amorphous As32Ge2Se66 / ML-r2SCAN+rVV10 (remark: a learned potential made the glass) / elastic modulus: 14 GPa
WRhPt6 (I4/mmm, No. 139) / ML-r2SCAN, from the Fermi surface / ⟨ħω_p⟩: 4.5 eV
amorphous Hf63Mg24Ti13 oxide / ML-r2SCAN+rVV10 (remark: a learned potential made the glass) / volumetric mass density: 7.7 g/cm3
ullmannite-type BiIrSe, F_Se / ML-HSE06 (remark: further charges may be stable) / E(−1/0) - E_VBM: 1.1 eV
Cd2ThSi8O20 (I422, No. 97), Th_Cd / ML-HSE06 (remark: further charges may be stable) / E(0/+1) - E_VBM: 5.5 eV
Sc(0001)/WS2 monolayer / ML-r2SCAN+rVV10 / unrelaxed work of separation W_sep: 2.0 J m-2
Ag2MgSiSe2S2 (C2) / ML-HSE06 / high-frequency dielectric constant: 5.4
interface between La5Si3 and GaN(10-10) / ML-r2SCAN / interfacial energy γ: 0.1 J m-2
Ge4S54Se4Te38 glass / ML-r2SCAN with HSE06's shift (remark: a learned potential made the glass; this method failed a lab check) / predicted Tauc gap energy ET: 0.9 eV
Ca2SiSnF12 (Fmm2, No. 42) / ML-r2SCAN / hole mass: 15 m_e
Ca (Fm-3m), dilute Cu solute / ML-r2SCAN / enthalpy of solution from the pure element: 0.7 eV
Rb3LiPu2Se6 (C2/m, No. 12) / ML-r2SCAN+rVV10 / hole mass: 2.9 m_e
Ag2CuNO4 (P1) / ML-HSE06 / high-frequency dielectric constant: 4.6
Zr5Al2GeN (P-6m2, No. 187) / ML-PBEsol / predicted E_gap: 0.0 eV
Bi3AsSe3 (P21/m), Cl on Se's site / ML-HSE06 (remark: further charges may be stable) / E(−1/0) - E_VBM: 0.7 eV
paraelectric BaAl2O4, (0001) facet, from the bulk band edges / ML-HSE06 / ionization potential (IP): 6.6 eV
SrGaSbO (P63mc, No. 186) / ML-r2SCAN / static dielectric constant: 13
Ca3Mg2Zn5 (Pmma), (111) surface / ML-r2SCAN / surface energy σ: 0.8 J m-2
interface between WGe2 and AlGaSb2(001) / ML-r2SCAN / interfacial energy γ: 1.2 J m-2
PtTe/MoSe2 monolayer / ML-r2SCAN+rVV10 with HSE06 band edges (remark: this method failed a lab check) / n-type Schottky barrier height: 1.0 eV
SrGa4ZrN6 (Cm, No. 8) / ML-PBEsol (remark: without LO-TO splitting) / maximum zone-center phonon frequency (no LO-TO splitting): 758 cm-1
Hf3ZrGe4Ir6Pd18 (P4/mmm) / ML-r2SCAN / formation enthalpy: -0.6 eV/atom
SnMoO4 (I41md, No. 109), V_O^×, in the oxygen-rich limit / ML-r2SCAN+U / energy of formation: 4.7 eV
GaAs1−xSbx (x = 0.8125)/GaAs1−xPx (x = 0.9375), coherently strained to (001)-oriented InP / ML-HSE06 + spin-orbit coupling (remark: this method failed a lab check) / band offset VBM(first layer) − VBM(second layer): 0.7 eV
Se45Si55 glass / ML-r2SCAN+D3 (remark: a learned potential made the glass) / predicted bandgap energy with band tails omitted: 1.8 eV
LaY2Ru2 (P4/mbm, No. 127), (110) facet / an ML model of the study of adsorption in HSE06+D4 (starting from r2SCAN's structures) / H2O adsorption energy (HSE06+D4): -1.0 eV
WMn electrode on amorphous HfO2 / ML-r2SCAN (remark: a learned potential made the glass) / unrelaxed work of separation: 3.0 J m-2
NiMo2O7 (P21/c, No. 14) / ML-r2SCAN+U / hole mass: 9 m_e
Ag2BaS2(0001)/InGaO3(0001) heterointerface / ML-r2SCAN+rVV10 with HSE06 band edges / band offset VBM(film) − VBM(substrate): 2.4 eV
In0.125Ga0.875As0.1875Sb0.8125/In0.125Al0.1875Ga0.6875Sb on GaSb(001) / ML-HSE06 + spin-orbit coupling (remark: this method failed a lab check) / band offset VBM(first layer) − VBM(second layer): 0.0 eV
a-SiO2/a-HfO2 interface with Ba–Zr oxide interlayer (cation ratio 75:25) / ML-r2SCAN (remark: a learned potential made the glass; this method failed a lab check; the HfO2 is largely crystalline) / threshold voltage shift ΔVth: -1.13 V
two-layer WSe2 / ML-r2SCAN+rVV10 (remark: this method failed a lab check) / interlayer separation energy: 0.35 J m-2